Neural-network predictions for known or invented materials (not first-principles results)

formula, symmetry, method, remark, result
Ni(001) on Bi2O3(010) (bismite structure), -, ML-r²SCAN+rVV10 with HSE06 band edges, -, E_c − E_F at the interface 1.26 eV
film of tetragonal ZrO2 (101) on cubic BaS (100), -, ML-r²SCAN+rVV10, this method failed a lab check, work of separation 0.68 J m-2
amorphous Mg78Al22 oxide, -, ML-HSE06 hybrid DFT, a learned potential made the glass, estimated band gap including tail states 4.43 eV
MnCu5Ge2, "P4/mmm, tetragonal", ML-r2SCAN meta-GGA, -, ΔH_f 0.02 eV/atom
CuMnBiS4, "Imma, orthorhombic", ML-r2SCAN meta-GGA, without LO-TO splitting, ω_max(Γ) 335 cm^-1
CoZnO4, "C2/m, monoclinic", ML-r²SCAN+U, without LO-TO splitting, ω_max(Γ) 889 cm^-1
"amorphous copper-titanium-niobium-silicon (43 at.% Cu, 31 at.% Ti, 7 at.% Nb and 19 at.% Si)", -, ML-r2SCAN meta-GGA, a learned potential made the glass; the modulus is about 15% above a fully relaxed glass's, Young's modulus of elasticity 128 GPa
amorphous Ge33Mg17S50, -, ML-r²SCAN with HSE06's shift, a learned potential made the glass; this method failed a lab check, estimated Tauc optical gap 1.71 eV